Task: estimate the ML-r2SCAN+rVV10 result for neutral Va_Ag in AgZn2AlSe4 in I-42m, tetragonal (silver chemical potential at its upper limit).
Answer: formation energy without structural relaxation 1.2 eV

Q: What does ML-hybrid DFT (HSE06) give for LiSr4Mo2N7 in P2/c?
A: The estimated Eg (direct) is 3.0 eV.